film of Au(001) on Ti-terminated Ti2AlC(0001); ML-r2SCAN+rVV10 (remark: this method failed a lab check); interfacial work of separation: 4.57 J/m^2
film of Ta(110) on WO3(−101); ML-r2SCAN+rVV10 (remark: this method failed a lab check); interfacial work of separation: 2.54 J/m^2